Approximate values: calculated results with some random noise added.

Checked the approximate r2SCAN (VASP, relaxed) bulk-to-site segregation energy for sample 4 of the contact of amorphous Y0.33Si0.67 on silicon with Si replaced by As at plane 3, site 3 (4 Si neighbours) and got about -0.51 eV.
In the case of the Ca_Al–Zr_Al pair in wurtzite aluminum nitride, the binding energy of the complex (energy released on pairing) for neutral defects from approximate hybrid DFT (HSE06) is 4.5 eV.
The predicted most negative segregation energy for the K impurity in Rh at T = 900 K, using approximate DFT (r2SCAN), is -2.20 eV.
The approximate DFT (r2SCAN) segregation energy from bulk Si0.75Ge0.25 for Bi in place of Ge or Si at the interface of Si0.75Ge0.25 on Si(001) (1.69×10¹⁴ per cm²) (remark: the alloy is an ordered stand-in) is 0.0 eV.
System: the C_N–Ti_Si pair in beta-silicon nitride (#176); functional: approximate hybrid DFT (HSE06); binding energy of the complex (energy released on pairing) for C_N (q = +1) + Ti_Si (q = 0) ⇌ (C_N–Ti_Si) (q = +1): -0.2 eV.
With approximate DFT (r2SCAN), the binding energy of the complex (energy released on pairing) for Ge_Si (q = 0) + Te_Si (q = 0) ⇌ (Ge_Si–Te_Si) (q = 0) for the Ge_Si–Te_Si pair in c-silicon is about -0.13 eV.
Method: approximate r2SCAN+rVV10; property: work of separation W_sep; structure: a film of Zr5Si3(10-10) (P6_3/mcm) on Ca3PN(110) (Pm-3m) (remark: this method failed a lab check: work of separation); value: about 1.8 J m⁻².
Note on a WS2/Cu2WS4 van der Waals heterostructure (remark: this method failed a lab check: barrier for holes): VBO (Cu2WS4 − WS2) with approximate r2SCAN+rVV10 with HSE06 band edges is -0.43 eV.
